Crystal  Symmetry  Case  Theory  Remark  Result
KInW2O8 (potassium indium tungstate)  C2/c  -  ML-HSE06 hybrid DFT  without LO-TO splitting  top zone-centre optical mode 971 cm^-1
Hf-doped Au at 850 K  -  -  ML-r2SCAN meta-GGA  -  grain boundary segregation free energy -0.2 eV
KCl (001) with an Ir (001) overlayer  -  -  ML-r²SCAN+rVV10 with HSE06 band edges  -  electron Schottky barrier 3.2 eV
junction between InSb and In0.625Ga0.375As0.5P0.5, coherently strained to (001)-oriented GaSb  -  -  ML-HSE06 with spin–orbit coupling  this method failed a lab check  Ev(first layer) - Ev(second layer) 0.8 eV
CdSr2Sb2  Cmc2_1  (150) slab  ML-r²SCAN+rVV10  -  γ_surf 0.7 J m-2
PdZnMg14O16  Pmmm  -  ML-r²SCAN+U  -  bulk modulus K 166 GPa
CsLiZnO2  I-4m2  -  ML-r2SCAN meta-GGA  -  high-frequency dielectric constant ε∞ (r2SCAN) 3.6
MoN (10-10) (P6_3mc)/MgAl2O4 (100) (Fd-3m) stack, coincidence cell 2  -  -  ML-r²SCAN+rVV10 with HSE06 band edges  this method failed a lab check  electron Schottky barrier 2.8 eV
CaLi4F6  R-3c  -  ML-r²SCAN+rVV10  -  bulk modulus K 60 GPa
ThS2 (001) (Pnma) deposited on TiCoSb (110) (F-43m)  -  -  ML-r²SCAN+rVV10 with HSE06 band edges  -  Ev(film) - Ev(substrate) -0.8 eV
Al4BiSe9S3I3  P21/c  at 300 K  ML-r²SCAN+rVV10  -  monoisotopic lattice thermal conductivity 0.5 W/(m·K)
SrNi4Ga6  P-6m2  -  ML-r2SCAN meta-GGA  -  predicted energy band gap 0.0 eV